Provenance: each value below was estimated by a machine-learned model emulating the named method, and none was calculated or measured. Some random noise has been added.

The table lists the surrogate r2SCAN minimum segregation energy (interface minus semiconductor interior, at the most favourable site) for one Ag atom in an interstitial position at an interface site in the ZrW2/Si(001) stack (remark: an idealized interface) as about -1.73 eV.
For the Au_i defect at the boundary between Si(110) and a film of TaNi2Ga (remark: an idealized interface), we find the surrogate r2SCAN segregation energy per atom (most stable interface position minus a position inside the semiconductor) to be about -3.0 eV.
Turning to interstitial Ru placed at the Er3Si5-on-Si(110) interface (remark: an idealized interface), the surrogate r2SCAN best-site segregation energy (interface minus semiconductor interior) amounts to -2.33 eV.
Surrogate r2SCAN puts the segregation energy (final minus initial energy as the dopant leaves the semiconductor interior for the best interface site) for the MoAl5 (relaxed from COD 1522874)/Si(111) interface with a single Fe interstitial (remark: an idealized interface) at -2.9 eV.
